Surrogate-model predictions

| Formula | Method | Remark | Work of separation [J/m2] |
|---|---|---|---|
| orthorhombic Si₂N₂O(110) grown on trigonal MgO₂H₂(0001) | ML-predicted r2SCAN+rVV10 | - | 1.9 |
| orthorhombic Au₂O₃(100) grown on hexagonal GaN(0001)B | ML-predicted r2SCAN+rVV10 | - | 3.47 |
| I4/mmm MoSi2(001) on Fm-3m CaF2(110) | ML-predicted r2SCAN+rVV10 | this method failed a lab check: work of separation | 0.68 |
| trigonal Hf₂N₂S(0001) grown on trigonal Pd₃P₂S₈(0001) | ML-predicted r2SCAN+rVV10 | - | 0.16 |
| Ruddlesden-Popper Ba₂ZrS₄(001) grown on scheelite-type ZrGeO₄(001) | ML-predicted r2SCAN+rVV10 | - | 0.81 |
| cubic BaS(100) grown on cubic AgBr(100) | ML-predicted r2SCAN+rVV10 | - | 0.72 |
| cubic ZnGa₂O₄(110) grown on monoclinic BaBiO₃(101̄) | ML-predicted r2SCAN+rVV10 | - | 1.61 |
| P63/mmc Zn(0001) on P-3m1 TiTe2(0001) | ML-predicted r2SCAN+rVV10 | - | 0.6 |
| cubic SrO(100) grown on perovskite YScO₃(110) | ML-predicted r2SCAN+rVV10 | - | 0.83 |
| Pm-3m TiRe(111) on Fm-3m MgSe(100) | ML-predicted r2SCAN+rVV10 | this method failed a lab check: work of separation | 1.79 |
| oP₁₀-CrB₄(001) grown on CsCl-type ThTe(110) | ML-predicted r2SCAN+rVV10 | - | 2.69 |
| tetragonal Mo₅Si₃(100) grown on rhombohedral NaHF₂(011̄2) | ML-predicted r2SCAN+rVV10 | this method failed a lab check: work of separation | 0.81 |
| orthorhombic perovskite-structured NaTaO₃(120) covered by Pt₃Sn(111) | ML-predicted r2SCAN+rVV10 | this method failed a lab check: a work of adhesion's change between two substrates | 0.91 |
| fcc Pd(111) grown on tetragonal FePd(001) | ML-predicted r2SCAN+rVV10 | - | 4.49 |
| orthorhombic SrCO₃(101) grown on α-CdP₂(010) | ML-predicted r2SCAN+rVV10 | - | 0.55 |
| Pm-3m PrHg(110) on P213 RhSi(110) | ML-predicted r2SCAN+rVV10 | - | 2.53 |
| hexagonal Pt₂B(101̄0) grown on hexagonal Ru(0001) | ML-predicted r2SCAN+rVV10 | - | 4.26 |
| cubic Rb₃AuO(110) grown on rhombohedral LaAlO₃(112̄0) | ML-predicted r2SCAN+rVV10 | - | 0.47 |
| tetragonal TaO₂(101) grown on fcc Ag(111) | ML-predicted r2SCAN+rVV10 | - | 1.23 |
| tetragonal Ni₂B(211) grown on tetragonal Pt₃Ge(211) | ML-predicted r2SCAN+rVV10 | - | 3.7 |
| monoclinic Cu₂SnS₃(010) grown on rhombohedral LaAlO₃(101̄4) | ML-predicted r2SCAN+rVV10 | - | 1.07 |
| tetragonal WSi₂(101) grown on cubic TiRu(110) | ML-predicted r2SCAN+rVV10 | - | 4.76 |
| Fd-3m Ti2C(100) on P4/nmm SmSF(001) | ML-predicted r2SCAN+rVV10 | this method failed a lab check: work of separation | 1.93 |
| cubic ThN(111) grown on β-TeO₃(0001) | ML-predicted r2SCAN+rVV10 | this method failed a lab check: work of separation | 10.24 |